Within ML-HSE06, amorphous Al0.72Ge0.28O1.64 (remark: a learned potential made the glass) is found to have an estimated electronic band gap taking tail states into account of 4.89 eV.